# Machine-learning estimates for known or invented materials (not first-principles results)

compound  space group  functional  result
monoclinic LuThO₃F  No. 7  ML-r2SCAN  cohesive energy per atom 7.32 eV/atom
hexagonal CsLaSn  No. 189  ML-r2SCAN  wavelength of the reflectance dip 544 nm
tetragonal Ni₂TiSn  No. 123  ML-r2SCAN  RMS Fermi velocity 3.42 ×10⁵ m/s
Cu2CdGeTe4  Pmn21  ML-r²SCAN+rVV10  maximum spin moment within an atomic sphere 0.49 μ_B